Estimates for ideal, clean interfaces

* Sn(100) on top of ZrO₂(001) (baddeleyite type): surrogate r2SCAN+rVV10 (remark: this method failed a lab check: a work of adhesion's change between two substrates) work of separation 0.62 J/m²
* Zr₂Ni(110) [I4/mcm]/Nb₃B₂(111) [P4/mbm]: surrogate r2SCAN+rVV10 work of separation 4.64 J/m²
* Co₂MnGe(110) [Fm3̄m]/Nb(111) [Im3̄m]: surrogate r2SCAN+rVV10 work of separation 4.17 J/m²
* V₂B₃(111) [Cmcm]/FePt(101) [P4/mmm]: surrogate r2SCAN+rVV10 work of separation 3.66 J/m²
* HgIn(011̄2) [R3̄m]/TeO₂(100) [P4₁2₁2]: surrogate r2SCAN+rVV10 (remark: this method failed a lab check: work of separation) work of separation 0.79 J/m²
* Pm-3m Ba3SnO(110) on P-4m2 HgCdTe2(112) [zincblende (110)]: surrogate r2SCAN+rVV10 (remark: this method failed a lab check: work of separation) work of separation 1.13 J/m²
* ZrSi₂(021) [Cmcm]/La₃TaO₇(001) [Cmcm]: surrogate r2SCAN+rVV10 (remark: this method failed a lab check: work of separation) work of separation 1.06 J/m²
* TaN(112̄0) [P6̄m2]/ScNbO₄(110) [P2/c]: surrogate r2SCAN+rVV10 (remark: this method failed a lab check: work of separation) work of separation 2.71 J/m²
* Ni₂B(110) [I4/mcm]/MoO₃(100) [Pnma]: surrogate r2SCAN+rVV10 (remark: this method failed a lab check: work of separation) work of separation 1.72 J/m²
* PtSn₂(111) [Fm3̄m]/Ti₈C₅(0001) [R3̄m]: surrogate r2SCAN+rVV10 work of separation 2.99 J/m²
* C2/m BiSe2(10-1) on Fd-3m Ge(111): surrogate r2SCAN+rVV10 work of separation 1.53 J/m²
* Ni₃S₂(101̄1) [R32]/ZrAl₃(001) [I4/mmm]: surrogate r2SCAN+rVV10 work of separation 2.51 J/m²
* MnPt(101) [P4/mmm]/GaPO₄(0001) [P3₁21]: surrogate r2SCAN+rVV10 (remark: this method failed a lab check: work of separation) work of separation 1.81 J/m²
* Nb₅Si₃(101) [I4/mcm]/Pd₂Ge(112̄1) [P6̄2m]: surrogate r2SCAN+rVV10 work of separation 3.56 J/m²
* BAs(111)B [F4̄3m]/InN(0001)A [P6₃mc]: surrogate r2SCAN+rVV10 work of separation 4.07 J/m²
* Co(0001) [P6₃/mmc]/Cr₃Si(100) [Pm3̄n]: surrogate r2SCAN+rVV10 work of separation 4.78 J/m²